Estimated by a model fitted to DFT

- rutile TiO2 (space group P42/mnm), La on Ti's site next to W on Ti's site: ML-estimated HSE06 association energy (La_Ti (q = -1) + W_Ti (q = -1) → (La_Ti-W_Ti) (q = -2), > 0 is attractive) 0.05 eV
- 4H-carborundum, Ba dopant on a Si site neighboring a Bi dopant on a Si site: ML-estimated HSE06 association energy (Ba_Si (q = -2) + Bi_Si (q = +1) → (Ba_Si-Bi_Si) (q = -1), > 0 is attractive) 0.96 eV